Within ML-DFT-HSE06, Eu$_2$CuS$_2$O$_{12}$H$_4$ in P2$_1$/c is found to have an estimated band gap of 2.36 eV.
Within ML-DFT-HSE06, NiNTe in Immm is found to have an estimated band gap of 0.00 eV.
OsRb$_2$Br$_6$ in P6$_3$/mmc was studied in ML-DFT-HSE06, where its estimated band gap equals 1.28 eV.
ZnSiAs$_2$ in I-42d was studied in ML-GW (G0W0@r2SCAN), where its estimated band gap equals 1.94 eV.
Mn$_2$SiO$_5$ in C2/c was studied in ML-G0W0 with spin-orbit coupling, where its estimated band gap equals 2.50 eV.
MgCuSrF$_6$ in P-31c was studied in ML-DFT-HSE06, where its estimated band gap equals 4.39 eV.
Within ML-DFT-HSE06, Al$_3$Ba$_5$F$_{19}$ in I4/m is found to have an estimated band gap of 9.44 eV.
Within ML-DD-r2SCANH with spin-orbit coupling, C6H8CaN2O8S2 in P-1 is found to have an estimated band gap of 6.76 eV.
Within ML-DFT-HSE06, MgBiYGeO$_6$ in Pc is found to have an estimated band gap of 4.46 eV.
Al$_2$PoS$_4$ in P1 was studied in ML-DFT-HSE06, where its estimated band gap equals 2.36 eV.
Within ML-GW (G0W0@r2SCAN), Mg31ZnO32 in P4/mmm is found to have an estimated band gap of 7.58 eV.
Zn4Ga5In3O16 in R3m was studied in ML-DFT-HSE06, where its estimated band gap equals 3.15 eV.
MgRh2Si in P4/mmm was studied in ML-DFT-HSE06, where its estimated band gap equals 0.00 eV.
PaLiGeS in R-3m was studied in ML-DFT-HSE06, where its estimated band gap equals 0.30 eV.
Sr$_2$PF in Fd-3m was studied in ML-DFT-HSE06, where its estimated band gap equals 2.00 eV.
Within ML-DFT-HSE06, InCuBaS$_3$ in Cmcm is found to have an estimated band gap of 1.44 eV.
Within ML-DFT-HSE06, Cr$_2$CuSrO$_8$ in P-1 is found to have an estimated band gap of 3.19 eV.
Zr$_2$CdRaO$_6$ in Pmc2$_1$ was studied in ML-DFT-HSE06, where its estimated band gap equals 4.50 eV.
Within ML-DD-r2SCANH with spin-orbit coupling, AgMg$_2$Li$_3$BaTe$_5$ in P3m1 is found to have an estimated band gap of 2.45 eV.
AlBiSr$_2$Se$_5$ in Cmc2$_1$ was studied in ML-HSE06+D3, where its estimated band gap equals 2.25 eV.
Within ML-DFT-HSE06, Na3TiO4 in C2/m is found to have an estimated band gap of 3.98 eV.
Ti$_3$Mn$_2$Cu$_5$O$_{10}$ in R-3m was studied in ML-DFT-HSE06, where its estimated band gap equals 2.19 eV.
Within ML-DFT-HSE06, PaGeO4F in C2/m is found to have an estimated band gap of 5.12 eV.
MnPd$_2$Br$_6$ in Pnnm was studied in ML-DFT-HSE06, where its estimated band gap equals 1.70 eV.
Ga$_{12}$Mn$_3$Hf$_2$Si$_4$ in Pmma was studied in ML-DFT-HSE06, where its estimated band gap equals 0.00 eV.
Within ML-DFT-HSE06, Ta$_3$CsO$_8$ in P-1 is found to have an estimated band gap of 5.03 eV.
Within ML-DFT-HSE06, tetragonal tungsten bronze Nb$_5$YK$_2$O$_{15}$ is found to have an estimated band gap of 3.40 eV.
Within ML-evGW0, SnHgAg$_2$Te$_3$S in Cm is found to have an estimated band gap of 0.53 eV.
Within ML-HSEsol, Nb$_{12}$TiAg$_3$O$_{36}$ in P1 is found to have an estimated band gap of 1.52 eV.
PbSe2 in I41/a was studied in ML-DFT-HSE06, where its estimated band gap equals 0.77 eV.
Within ML-DD-r2SCANH with spin-orbit coupling, Nb$_2$TaNa$_9$S$_8$O$_4$ in R3m is found to have an estimated band gap of 4.74 eV.
AgCd3Te4 in I4/m was studied in ML-DFT-HSE06, where its estimated band gap equals 0.00 eV.